Machine-learning estimates, not calculations

Formula; Space group; Case; Functional; Binding energy (positive if they attract) (Ba_Hf(-2) + Li_Hf(-1) → Ba_Hf–Li_Hf(-3)) [eV]
polar orthorhombic HfO2; Pca21; pair made of a Ba dopant on a Hf site and a Li dopant on a Hf site (BaHf–LiHf); ML-HSE06 hybrid DFT; 1.35